Machine-learning estimates, not calculations

W(110) in contact with LaGaO3(120) (orthorhombic perovskite type) by ML-r2SCAN+rVV10 (remark: this method failed a lab check: a work of adhesion's change between two substrates) → reversible work per unit area to separate the interface into two free surfaces 2.1 J m-2
NbTe4(100) [P4/mcc] grown on AuSn4(110) [Ccce] by ML-r2SCAN+rVV10 → work per unit area to separate the interface into two free surfaces 0.6 J m-2
BaAg2(011) [Imma] grown on Ir4Si5(001) [P2_1/m] by ML-r2SCAN+rVV10 → work per unit area to separate the interface into two free surfaces 1.9 J m-2
Im-3m Fe(100) on Pnna GeAsSe(001) by ML-r2SCAN+rVV10 (remark: this method failed a lab check: work of separation) → work per unit area to separate the interface into two free surfaces 1.7 J m-2
TiW(100) [Fd-3m] [bcc (100)] grown on PtO2(110) [Pnnm] by ML-r2SCAN+rVV10 (remark: this method failed a lab check: work of separation) → work per unit area to separate the interface into two free surfaces 6.5 J m-2
CrN(100) [Fm-3m] grown on Co3O4(100) [Fd-3m] by ML-r2SCAN+rVV10 → work per unit area to separate the interface into two free surfaces 2.3 J m-2
RbDyO2(10-14) [R-3m] grown on Gd2Sn2O7(110) [Fd-3m] by ML-r2SCAN+rVV10 → work per unit area to separate the interface into two free surfaces 1.1 J m-2
P-4m2 InGaP2(100) [zincblende (110)] on Pnma SrHfO3(001) by ML-r2SCAN+rVV10 → work per unit area to separate the interface into two free surfaces 1.4 J m-2
LaRu2(100) [Fd-3m] grown on Ba3GeO(010) [Pnma] by ML-r2SCAN+rVV10 (remark: this method failed a lab check: work of separation) → work per unit area to separate the interface into two free surfaces 1.4 J m-2
P63/mmc Cr2AlC(0001) on Pnma Ir2Si(100) by ML-r2SCAN+rVV10 → work per unit area to separate the interface into two free surfaces 5.1 J m-2
Pnma ZrPtGe(101) on P4/mmm TiAl(001) by ML-r2SCAN+rVV10 → work per unit area to separate the interface into two free surfaces 4.5 J m-2
Fm-3m Ag(100) on Fm-3m Ca(110) by ML-r2SCAN+rVV10 → work per unit area to separate the interface into two free surfaces 1.6 J m-2
FeNi3(100) [Pm-3m] grown on HgI2(001) [P4_2/nmc] by ML-r2SCAN+rVV10 (remark: this method failed a lab check: work of separation) → work per unit area to separate the interface into two free surfaces 1.5 J m-2
PtSi(011) [Pnma] grown on InGaO3(0001) [P6_3/mmc] by ML-r2SCAN+rVV10 (remark: this method failed a lab check: work of separation) → work per unit area to separate the interface into two free surfaces 2.9 J m-2
Rb2PtC2(10-10) [P-3m1] grown on BiVO4(010) [Pbcn] by ML-r2SCAN+rVV10 → work per unit area to separate the interface into two free surfaces 0.6 J m-2
Gd2Ti2O7(100) [Fd-3m] grown on RbAlF4(001) [P4/mbm] by ML-r2SCAN+rVV10 → work per unit area to separate the interface into two free surfaces 0.5 J m-2